{"compound": "scandium tantalate", "space_group": "C2/c, no. 15", "system": "O diffusing interstitially, ion charge: -2, path: the easiest", "method": "ML-r2SCAN on a learned potential's paths", "migration barrier [eV]": 0.9}
{"compound": "Ac1 Si2", "space_group": "I4₁/amd, no. 141", "system": "Ac diffusing interstitially, path: the easiest", "method": "ML-r2SCAN on a learned potential's paths", "migration barrier [eV]": 0.5}
{"compound": "C₃H₅N₂O₄PZn", "space_group": "P2₁/c, no. 14", "system": "O vacancy diffusion, ion charge: -2, path: the easiest", "method": "ML-HSE06 on a learned potential's paths", "migration barrier [eV]": 1.2}
{"compound": "LiInSe2", "space_group": "I-42d", "system": "Li migration by the vacancy mechanism, charge: 1, path: the easiest", "method": "ML-HSE06 on a learned potential's paths", "migration barrier [eV]": 0.7}
{"compound": "HgCd2O3", "space_group": "R-3m", "system": "Cd migration by the vacancy mechanism, charge: 2, path: the easiest", "method": "ML-r2SCAN on a learned potential's paths", "migration barrier [eV]": 0.8}
{"compound": "La5 Sc1 Zn4", "space_group": "P4/mmm, no. 123", "system": "La diffusing interstitially, path: the easiest", "method": "ML-r2SCAN on a learned potential's paths", "migration barrier [eV]": 0.2}
{"compound": "B1 Mg3 P1 S7", "space_group": "Cm, no. 8", "system": "Mg vacancy diffusion, ion charge: 2, path: the easiest", "method": "ML-HSE06 on a learned potential's paths", "migration barrier [eV]": 0.8}
{"compound": "Ir3 Zr1", "space_group": "P6₃/mmc, no. 194", "system": "Ir diffusing interstitially, path: the easiest", "method": "ML-r2SCAN on a learned potential's paths", "migration barrier [eV]": 0.9}
{"compound": "ZrTeSe", "space_group": "P3m1", "system": "Zr migration by the vacancy mechanism, charge: 2, path: the easiest", "method": "ML-r2SCAN+rVV10 on a learned potential's paths", "migration barrier [eV]": 1.6}
{"compound": "Cd2 O1 Se1", "space_group": "I-42d, no. 122", "system": "Cd diffusing interstitially, ion charge: 2, path: the easiest", "method": "ML-r2SCAN on a learned potential's paths", "migration barrier [eV]": 0.3}
{"compound": "B6 Nb5", "space_group": "Cmmm, no. 65", "system": "B vacancy diffusion, path: the easiest", "method": "ML-r2SCAN on a learned potential's paths", "migration barrier [eV]": 1.6}
{"compound": "Mg1 Ni3", "space_group": "Pm-3m, no. 221", "system": "Ni diffusing interstitially, path: the easiest", "method": "ML-r2SCAN on a learned potential's paths", "migration barrier [eV]": 0.2}
{"compound": "aluminum selenide", "space_group": "P6₁, no. 169", "system": "Se diffusing interstitially, path: the easiest", "method": "ML-HSE06 on a learned potential's paths", "migration barrier [eV]": 0.4}
{"compound": "K3 Nb2 O9 Os1", "space_group": "P4/mmm, no. 123", "system": "K diffusing interstitially, ion charge: 3, path: the easiest", "method": "ML-HSE06 on a learned potential's paths", "migration barrier [eV]": 0.4}
{"compound": "Ba5Rh6O18", "space_group": "Im-3", "system": "O migration by the interstitial mechanism, path: the easiest", "method": "ML-r2SCAN+rVV10 on a learned potential's paths", "migration barrier [eV]": 1.1}
{"compound": "KRbAgP", "space_group": "F-43m", "system": "K migration by the interstitial mechanism, charge: 3, path: the easiest", "method": "ML-r2SCAN+rVV10 on a learned potential's paths", "migration barrier [eV]": 0.1}
{"compound": "Bi2 O4 Sr1", "space_group": "Cmcm, no. 63", "system": "Sr vacancy diffusion, ion charge: 2, path: the easiest", "method": "ML-r2SCAN on a learned potential's paths", "migration barrier [eV]": 1.6}
{"compound": "Ca1 Cu2 N4", "space_group": "I4₁/a, no. 88", "system": "N vacancy diffusion, ion charge: -2, path: the easiest", "method": "ML-r2SCAN on a learned potential's paths", "migration barrier [eV]": 1.1}
{"compound": "Cu6 S6 Sn3 Te5 Zn2", "space_group": "Imm2, no. 44", "system": "S diffusing interstitially, path: the easiest", "method": "ML-HSE06 on a learned potential's paths", "migration barrier [eV]": 0.6}
{"compound": "Ca7 Ni1 O8", "space_group": "P4/mmm, no. 123", "system": "Ca vacancy diffusion, ion charge: 2, path: the easiest", "method": "ML-r2SCAN+U on a learned potential's paths", "migration barrier [eV]": 1.7}
{"compound": "Cu1 Dy1 Sr1 Te3", "space_group": "Cmcm, no. 63", "system": "Cu vacancy diffusion, ion charge: 1, path: the easiest", "method": "ML-r2SCAN+rVV10 on a learned potential's paths", "migration barrier [eV]": 1.2}
{"compound": "Ga3 Pd1 Th1", "space_group": "Cmcm, no. 63", "system": "Ga vacancy diffusion, path: the easiest", "method": "ML-r2SCAN on a learned potential's paths", "migration barrier [eV]": 0.5}
{"compound": "Ba2 Cr1 Nb1 Se6", "space_group": "C2/m, no. 12", "system": "Se vacancy diffusion, ion charge: -2, path: the easiest", "method": "ML-HSE06 on a learned potential's paths", "migration barrier [eV]": 0.8}
{"compound": "Ga2 Mo1", "space_group": "I4/mmm, no. 139", "system": "Ga diffusing interstitially, path: the easiest", "method": "ML-r2SCAN on a learned potential's paths", "migration barrier [eV]": 0.4}